Estimates for ideal, clean interfaces

Task: estimate the surrogate r2SCAN+rVV10 result for Fd-3m Bi2Ir2O7(110) on R-3m Sr3P2O8(01-12) (remark: this method failed a lab check: work of separation).
Answer: work of separation 1.25 J/m²

Q: What does surrogate r2SCAN+rVV10 give for tetragonal Hf₃Ge₂(111) on a tetragonal Nb₃B₂(100) substrate?
A: The work of separation is 3.87 J/m².

Q: What does surrogate r2SCAN+rVV10 give for tetragonal Cr₅B₃(112) on an orthorhombic Ag₃PS₄(010) substrate (remark: this method failed a lab check: work of separation)?
A: The work of separation is 3.03 J/m².

Q: What does surrogate r2SCAN+rVV10 give for hexagonal Nb₂GaC(0001) on a trigonal SnS₂(0001) substrate (remark: this method failed a lab check: work of separation)?
A: The work of separation is 3.78 J/m².

Q: What does surrogate r2SCAN+rVV10 give for trigonal Hf₂N₂S(0001) on a monoclinic V₂O₅(001) substrate?
A: The work of separation is 0.8 J/m².

Task: estimate the surrogate r2SCAN+rVV10 result for P4/mmm NbIr(100) on P-3m1 BaMg2Bi2(10-11) (remark: this method failed a lab check: work of separation).
Answer: work of separation 2.19 J/m²

Task: estimate the surrogate r2SCAN+rVV10 result for face-centered cubic Ni(110) on a tetragonal CuAl₂(101) substrate.
Answer: work of separation 4.08 J/m²

Task: estimate the surrogate r2SCAN+rVV10 result for A15 Nb₃Au(111) on a cubic FeRh(111) substrate.
Answer: work of separation 4.45 J/m²

Task: estimate the surrogate r2SCAN+rVV10 result for orthorhombic CoB(210) on an α-W(111) substrate.
Answer: work of separation 4.69 J/m²

Task: estimate the surrogate r2SCAN+rVV10 result for cubic CaS(100) on a cubic SiGe(110) substrate.
Answer: work of separation 0.53 J/m²

Q: What does surrogate r2SCAN+rVV10 give for orthorhombic Fe₃Al₂Si₄(010) on a cubic InP(110) substrate (remark: this method failed a lab check: work of separation)?
A: The work of separation is 1.68 J/m².

Task: estimate the surrogate r2SCAN+rVV10 result for orthorhombic Al₄CO₄(110) on a rhombohedral LiRhO₂(0001) substrate.
Answer: work of separation 1.47 J/m²

Task: estimate the surrogate r2SCAN+rVV10 result for tetragonal Ta₂Si(112) on an ε-GaSe(0001) substrate (remark: this method failed a lab check: work of separation).
Answer: work of separation 1.32 J/m²

Task: estimate the surrogate r2SCAN+rVV10 result for Pm-3m TiRu(111) on I4/mmm Ba4As2O(110) (remark: this method failed a lab check: work of separation).
Answer: work of separation 1.44 J/m²

Q: What does surrogate r2SCAN+rVV10 give for body-centered cubic Na(100) on a tetragonal MnO₂(110) substrate (remark: this method failed a lab check: work of separation)?
A: The work of separation is 1.87 J/m².

Task: estimate the surrogate r2SCAN+rVV10 result for orthorhombic FeAl₆(111) on a cubic Mo₃Si(100) substrate.
Answer: work of separation 4.31 J/m²

Q: What does surrogate r2SCAN+rVV10 give for Td-TaIrTe₄(001) on a tetragonal ZnGa₂Te₄(100) substrate (remark: this method failed a lab check: work of separation)?
A: The work of separation is 0.22 J/m².

Q: What does surrogate r2SCAN+rVV10 give for tetragonal Sn(101) on a body-centered cubic K(110) substrate?
A: The work of separation is 1.02 J/m².

Q: What does surrogate r2SCAN+rVV10 give for Al(001) on top of CrB-type TaB(101) (remark: this method has passed no lab check, and failed one on pairs that react)?
A: The work of separation is 3.11 J/m².

Task: estimate the surrogate r2SCAN+rVV10 result for P63/mmc Ti3Al(0001) on I4/mcm Ta2Si(112).
Answer: work of separation 4.45 J/m²

Task: estimate the surrogate r2SCAN+rVV10 result for orthorhombic ZrSi(010) on an orthorhombic perovskite NaMgF₃(010) substrate (remark: this method failed a lab check: work of separation).
Answer: work of separation 0.66 J/m²

Q: What does surrogate r2SCAN+rVV10 give for C15 PrPt₂(111) on a cubic Laves phase ZrW₂(111) substrate?
A: The work of separation is 4.89 J/m².

Q: What does surrogate r2SCAN+rVV10 give for tetragonal Hf₅Te₄(100) on a cubic CdF₂(110) substrate (remark: this method failed a lab check: work of separation)?
A: The work of separation is 1.05 J/m².

Task: estimate the surrogate r2SCAN+rVV10 result for R-3m Ba3Nb2O8(0001) on Pnma TcP3(100).
Answer: work of separation 0.4 J/m²